Machine-learning estimates, not calculations

ML-estimated DFT (r2SCAN) predicts that the niobium–vacancy pair moving on the germanium sublattice in diamond-cubic Ge (space group Fd-3m, no. 227) (2+ charge state) has a migration barrier of 1.67 eV.
ML-predicted hybrid DFT (HSE06) predicts that migration of the ruthenium interstitial in diamond-cubic Si (space group Fd-3m, no. 227) (2+ charge state) has a migration barrier of 1.34 eV.
estimated DFT (r2SCAN) predicts that migration of the vanadium interstitial in rutile GeO2 (space group P42/mnm, no. 136) (3+ charge state) has a migration barrier of 0.97 eV.
ML-estimated DFT (r2SCAN) gives migration of the tantalum interstitial in ordered zinc-blende SiGe (space group F-43m, no. 216) (1- charge state) a migration barrier of 2.01 eV.
surrogate DFT (r2SCAN) predicts that migration of the fluorine interstitial in rutile TiO2 (space group P42/mnm, no. 136) (1- charge state) has a migration barrier of 0.36 eV.
ML-predicted DFT (r2SCAN) gives W migration by the vacancy mechanism in Al2O3 (space group C2/m) (θ-phase, on Al's site, paired with a vacancy of Al, charge -2) a migration barrier of 2.96 eV.
surrogate hybrid DFT (HSE06) gives migration of the iodine interstitial in bixbyite In2O3 (space group Ia-3, no. 206) (3+ charge state) a migration barrier of 1.51 eV.
ML-predicted DFT (r2SCAN) gives Cu migration by the interstitial mechanism in Sc2O3 (space group Ia-3) (bixbyite, charge 0) a migration barrier of 0.88 eV.
estimated DFT (r2SCAN) predicts that Nb migration by the vacancy mechanism in SiC (space group P63mc) (4H, on C's site, paired with a vacancy of C, charge -2) has a migration barrier of 4.01 eV.
ML-predicted DFT (r2SCAN) predicts that migration of the germanium interstitial in fluorite-type CaF2 (space group Fm-3m, no. 225) (2+ charge state) has a migration barrier of 1.74 eV.
ML-DFT (r2SCAN) predicts that migration of the bromine interstitial in zinc-blende AlAs (space group F-43m, no. 216) (1+ charge state) has a migration barrier of 1.28 eV.
ML-DFT (r2SCAN) predicts that O migration by the vacancy mechanism in GaP (space group F-43m) (zinc-blende, on P's site, paired with a vacancy of P, charge 0) has a migration barrier of 2.66 eV.
estimated DFT (r2SCAN) predicts that C migration by the vacancy mechanism in La2O3 (space group P-3m1) (hexagonal, on La's site, paired with a vacancy of La, charge -2) has a migration barrier of 1.93 eV.
ML-estimated DFT (r2SCAN) predicts that Na migration by the vacancy mechanism in AlN (space group P63mc) (wurtzite, on Al's site, paired with a vacancy of Al, charge -5) has a migration barrier of 2.53 eV.
ML-estimated DFT (r2SCAN) gives migration of the nickel interstitial in zinc-blende ZnS (space group F-43m, no. 216) (2+ charge state) a migration barrier of 0.73 eV.
ML-predicted DFT (r2SCAN) gives migration of the cobalt interstitial in tetragonal ZrO2 (space group P42/nmc, no. 137) (3+ charge state) a migration barrier of 2.68 eV.